Neural-network predictions for possibly hypothetical materials (not first-principles results)

## SrP2O6 (P2/c), (100) surface
ML-r2SCAN+U+rVV10 results
ionization potential: 7.41 eV

## CuCo3Al4 (P-62m), (0001) surface
ML-RPBE results
RPBE-calculated hydrogen adsorption energy ΔE_H*: -0.52 eV

## MgGeF₄ (P2₁/c)
ML-r2SCAN+U and HSE06 results
static dielectric constant ε0: 9.0

## As (R3̄m), Ag at infinite dilution
ML-r2SCAN+rVV10 results
solution enthalpy referenced to the pure solute element: 1.01 eV